# Surrogate-model predictions for materials that may not exist (not simulated directly)

We ran ML-r2SCAN, quasi-harmonic to first order on Cr4 O4 Sc7 Th1 (P4/mmm, No. 123) and found that its r2SCAN-calculated average linear thermal expansivity at T = 300 K is 11 ×10⁻⁶ K⁻¹. We ran ML-r2SCAN, quasi-harmonic to first order on Ca1 Ni2 Si1 (P63/mmc, No. 194) and found that its r2SCAN-calculated average linear thermal expansivity at T = 300 K is 12 ×10⁻⁶ K⁻¹. We ran ML-r2SCAN, quasi-harmonic to first order on B4 Mn3 O9 (Cmm2, No. 35) and found that its r2SCAN-calculated average linear thermal expansivity at T = 300 K is 6 ×10⁻⁶ K⁻¹. When Mg6Ag16Si7 (Fm-3m) is calculated with ML-r2SCAN, quasi-harmonic to first order, the r2SCAN-calculated average linear thermal expansivity at T = 300 K is 19 ×10⁻⁶ K⁻¹. We ran ML-DFT-r2SCAN on SrLa31 (Pm-3m) and found that its direction-averaged coefficient of linear thermal expansion (CLTE) at 300 K is 13 ×10⁻⁶ K⁻¹. When SrTa8O14 (P1) is calculated with ML-r2SCAN, quasi-harmonic to first order, the r2SCAN-calculated average linear thermal expansivity at T = 300 K is 5 ×10⁻⁶ K⁻¹. When Co3 Mn4 O14 (R3, No. 146) is calculated with ML-r2SCAN+U, the direction-averaged coefficient of linear thermal expansion (CLTE) at 300 K is 6 ×10⁻⁶ K⁻¹. When Ag5 Al16 Ge16 Ni20 Pd5 (R-3m, No. 166) is calculated with ML-r2SCAN, quasi-harmonic to first order, the r2SCAN-calculated average linear thermal expansivity at T = 300 K is 13 ×10⁻⁶ K⁻¹. We ran ML-r2SCAN, quasi-harmonic to first order on Ag1 B1 O2 (R-3m, No. 166) and found that its r2SCAN-calculated average linear thermal expansivity at T = 300 K is 8 ×10⁻⁶ K⁻¹. We ran ML-DFT-r2SCAN on BaTa14AlPd22 (P-3m1) and found that its direction-averaged coefficient of linear thermal expansion (CLTE) at 300 K is 9 ×10⁻⁶ K⁻¹. We ran ML-DFT-r2SCAN on Cu1 Ni2 O6 Sb1 (R3, No. 146) and found that its direction-averaged coefficient of linear thermal expansion (CLTE) at 300 K is 7 ×10⁻⁶ K⁻¹. When C2 Nb1 Sc1 (R-3m, No. 166) is calculated with ML-r2SCAN, quasi-harmonic to first order, the r2SCAN-calculated average linear thermal expansivity at T = 300 K is 7 ×10⁻⁶ K⁻¹. When double perovskite calcium orthotellurate is calculated with ML-r2SCAN, quasi-harmonic to first order, the r2SCAN-calculated average linear thermal expansivity at T = 300 K is 9 ×10⁻⁶ K⁻¹. When Ga2Te5 (digallium pentatelluride) (I4/m, No. 87) is calculated with ML-r2SCAN+rVV10, the direction-averaged coefficient of linear thermal expansion (CLTE) at 300 K is 12 ×10⁻⁶ K⁻¹. We ran ML-DFT-r2SCAN on La8Ga2Al (Immm) and found that its direction-averaged coefficient of linear thermal expansion (CLTE) at 300 K is 13 ×10⁻⁶ K⁻¹. When Au2 Ge2 Mn1 (I4/mmm, No. 139) is calculated with ML-DFT-r2SCAN, the direction-averaged coefficient of linear thermal expansion (CLTE) at 300 K is 20 ×10⁻⁶ K⁻¹. We ran ML-r2SCAN, quasi-harmonic to first order on N1 Sc1 V1 (P4/nmm, No. 129) and found that its r2SCAN-calculated average linear thermal expansivity at T = 300 K is 7 ×10⁻⁶ K⁻¹. When Hf1 Mn1 Zn2 (P63/mmc, No. 194) is calculated with ML-r2SCAN, quasi-harmonic to first order, the r2SCAN-calculated average linear thermal expansivity at T = 300 K is 13 ×10⁻⁶ K⁻¹. We ran ML-DFT-r2SCAN on GaCo4Ni2GeAs4 (P1) and found that its direction-averaged coefficient of linear thermal expansion (CLTE) at 300 K is 11 ×10⁻⁶ K⁻¹. We ran ML-r2SCAN, quasi-harmonic to first order on Y4TeSe2S (P2/m) and found that its r2SCAN-calculated average linear thermal expansivity at T = 300 K is 12 ×10⁻⁶ K⁻¹. We ran ML-DFT-r2SCAN on Be8Zn32Se35O5 (Pm) and found that its direction-averaged coefficient of linear thermal expansion (CLTE) at 300 K is 8 ×10⁻⁶ K⁻¹. When Cd3 Mg1 Te4 (P3m1, No. 156) is calculated with ML-r2SCAN+rVV10, the direction-averaged coefficient of linear thermal expansion (CLTE) at 300 K is 4 ×10⁻⁶ K⁻¹. We ran ML-DFT-r2SCAN on C1 Li2 Nb3 (P4132, No. 213) and found that its direction-averaged coefficient of linear thermal expansion (CLTE) at 300 K is 8 ×10⁻⁶ K⁻¹. We ran ML-r2SCAN+rVV10, quasi-harmonic to first order on Au3 Hf5 In4 Rb2 (P3, No. 143) and found that its r2SCAN-calculated average linear thermal expansivity at T = 300 K is 13 ×10⁻⁶ K⁻¹. When C5H7N3O2S (P-1, No. 2) is calculated with ML-r2SCAN, quasi-harmonic to first order, the r2SCAN-calculated average linear thermal expansivity at T = 300 K is 22 ×10⁻⁶ K⁻¹. We ran ML-DFT-r2SCAN on Fe5 La1 (P6/mmm, No. 191) and found that its direction-averaged coefficient of linear thermal expansion (CLTE) at 300 K is 13 ×10⁻⁶ K⁻¹. When C1 Ge1 Zn1 (P-3, No. 147) is calculated with ML-r2SCAN, quasi-harmonic to first order, the r2SCAN-calculated average linear thermal expansivity at T = 300 K is 12 ×10⁻⁶ K⁻¹. When CH6MnN10 (Pna21) is calculated with ML-DFT-r2SCAN, the direction-averaged coefficient of linear thermal expansion (CLTE) at 300 K is 24 ×10⁻⁶ K⁻¹. We ran ML-r2SCAN, quasi-harmonic to first order on Ir2 Y1 (Imma, No. 74) and found that its r2SCAN-calculated average linear thermal expansivity at T = 300 K is 8 ×10⁻⁶ K⁻¹. We ran ML-r2SCAN, quasi-harmonic to first order on LaYBi (P4/nmm) and found that its r2SCAN-calculated average linear thermal expansivity at T = 300 K is 11 ×10⁻⁶ K⁻¹. We ran ML-r2SCAN+rVV10, quasi-harmonic to first order on C12H19Ga (P-1, No. 2) and found that its r2SCAN-calculated average linear thermal expansivity at T = 300 K is 27 ×10⁻⁶ K⁻¹. We ran ML-r2SCAN, quasi-harmonic to first order on Co1 Rh2 Te2 (P4/mmm, No. 123) and found that its r2SCAN-calculated average linear thermal expansivity at T = 300 K is 14 ×10⁻⁶ K⁻¹.